Surrogate-model predictions for possibly hypothetical materials (not calculations).

- SrAg<sub>2</sub>SiS<sub>4</sub> (I222, orthorhombic): ML-DFT (r2SCAN) highest longitudinal phonon frequency at gamma 537 cm-1
- Ce2AmN3 (Immm): ML-DFT (r2SCAN) cohesive energy 5.70 eV/atom
- C<sub>6</sub>H<sub>6</sub>CaCl<sub>2</sub>N<sub>2</sub>O (Pc, monoclinic): ML-r2SCAN+rVV10 distance to the next conduction band 0.01 eV
- Hf<sub>3</sub>V<sub>8</sub>Al (R3m, rhombohedral): ML-DFT (r2SCAN) width of hyperbolic range 0.000 eV